Estimated by a model fitted to DFT

TiC(100) [Fm-3m] deposited on Sm2O2S(0001) [P-3m1] / ML-r²SCAN+rVV10 (remark: this method failed a lab check: work of separation) / separation work: 1.05 J m-2
RhSi(111) [P2_13] deposited on V3Ge(100) [Pm-3n] / ML-r²SCAN+rVV10 / separation work: 4.39 J m-2
NbN(100) [Fm-3m] deposited on SrSe(100) [Fm-3m] / ML-r²SCAN+rVV10 (remark: this method failed a lab check: work of separation) / separation work: 0.72 J m-2
Fm-3m NiSi2(111) on Pnma PbCl2(001) / ML-r²SCAN+rVV10 (remark: this method failed a lab check: work of separation) / separation work: 0.48 J m-2
YCu5(10-10) [P6/mmm] deposited on AgScO2(01-12) [R-3m] / ML-r²SCAN+rVV10 (remark: this method failed a lab check: work of separation) / separation work: 2.22 J m-2
MgCu2(111) [Fd-3m] deposited on TiN(100) [Fm-3m] / ML-r²SCAN+rVV10 / separation work: 1.81 J m-2
K2SO4(100) [Pnma] deposited on LuPO4(110) [I4_1/amd] / ML-r²SCAN+rVV10 / separation work: 0.62 J m-2
LaCu2(10-11) [P6/mmm] deposited on Au(111) [Fm-3m] / ML-r²SCAN+rVV10 / separation work: 2.55 J m-2
Ca(111) [Fm-3m] deposited on Ti2InN(0001) [P6_3/mmc] / ML-r²SCAN+rVV10 / separation work: 2.23 J m-2
SrAg5(11-21) [P6/mmm] deposited on SnWO4(010) [Pnna] / ML-r²SCAN+rVV10 (remark: this method failed a lab check: work of separation) / separation work: 1.27 J m-2
Cu2GeTe3(101) [Imm2] deposited on Pd2Si(10-10) [P-62m] / ML-r²SCAN+rVV10 / separation work: 1.84 J m-2
V(110) [Im-3m] deposited on CdSe(11-20) [P6_3mc] / ML-r²SCAN+rVV10 (remark: this method failed a lab check: work of separation) / separation work: 2.23 J m-2
LaH2(111) [Fm-3m] deposited on YPt3(100) [Pm-3m] / ML-r²SCAN+rVV10 / separation work: 3.46 J m-2
TaRu(101) [P4/mmm] deposited on MgSc2S4(110) [Fd-3m] / ML-r²SCAN+rVV10 (remark: this method failed a lab check: work of separation) / separation work: 1.71 J m-2
LaCu2(10-11) [P6/mmm] deposited on Cr(110) [Im-3m] / ML-r²SCAN+rVV10 / separation work: 2.75 J m-2
ThP(100) [Fm-3m] deposited on ZnAl2Te4(100) [I-4] / ML-r²SCAN+rVV10 (remark: this method failed a lab check: work of separation) / separation work: 0.66 J m-2